These calculated values have been blurred a little, so none is exact.

The entry for a W-on-Hf substitution next to an O interstitial in monoclinic hafnia (P21/c) (remark: W_Hf–O_i(-2) is lower with its parts further apart) records the approximate HSE06 (-/2-) charge transition level above the VBM as 4.06 eV.
In the case of a Cl-on-O substitution next to a Zn-on-Al substitution in α-aluminum oxide (remark: at or just beyond a band edge in HSE06), the (0/2-) charge transition level above the VBM from approximate HSE06 is 8.27 eV.
Applied to a Zn-on-Sn substitution next to a vacancy on the O sublattice in rutile stannic oxide (P42/mnm), approximate HSE06 gives the (+/0) charge transition level above the VBM as 0.72 eV.
The approximate r²SCAN value of the (+/0) charge transition level above the VBM for C on the Si site next to a N interstitial in 4H-silicon carbide (remark: C_Si–N_i(+1) can rearrange into a lower defect; the host may rearrange around C_Si–N_i(+1); C_Si–N_i(0) can rearrange into a lower defect; C_Si–N_i can rearrange into a lower defect) is 0.9 eV.
For a La-on-Hf substitution next to a vacancy on the O sublattice in monoclinic hafnia, we find the approximate r²SCAN acceptor ionization energy (0/-) to be about 3.92 eV.
In the case of a Si-on-Al substitution next to a Zr-on-Al substitution in wurtzite aluminum nitride, the (+/0) charge transition level above the VBM from approximate r²SCAN is 4.0 eV.
For reference, the approximate r²SCAN (+/-) charge transition level above the VBM for a N-on-O substitution next to a N-on-O substitution in IGZO (InGaZnO4) (P2/m, compositionally ordered alloy) is 1.5 eV.
For an Y-on-Ca substitution next to a H interstitial in fluorite calcium fluoride (remark: the host may rearrange around Y_Ca–H_i(-1)), the approximate PBE0 acceptor ionization energy (0/-) is about 8.77 eV.
For C on O's site next to Fe on Ga's site in beta-Ga2O3 (C2/m), the acceptor ionization energy (0/-) expected from approximate HSE06 is about 3.7 eV.
For the (+/0) charge transition level above the VBM of Hf on Al's site next to a vacancy of O in alpha-Al2O3 (R-3c), approximate PBE0 yields about 5.60 eV.
If approximate HSE06 is used for a carbon divacancy in 3C-silicon carbide (F-43m), the resulting (3+/2+) charge transition level above the VBM is -0.02 eV.
Evaluating the (0/2-) charge transition level above the VBM for a Sr-on-Hf substitution in baddeleyite-type hafnia (remark: the host may rearrange around Sr_Hf(0)) with approximate r²SCAN gives about -0.24 eV.
For a F-on-O substitution next to a F-on-O substitution in α-quartz germania (P3121), the (0/2-) charge transition level above the VBM at the approximate r²SCAN level of theory is 4.7 eV.
